Estimates for ideal, clean interfaces

| crystal | theory | separation work [J m⁻²] |
|---|---|---|
| P-62m Pt2Ge(10-10)/I4/mcm W5Si3(100) stack | surrogate r2SCAN+rVV10 | 3.4 |
| P63/mmc TaS2(0001)/I4/mcm Ta2Si(101) stack | surrogate r2SCAN+rVV10 | 1.9 |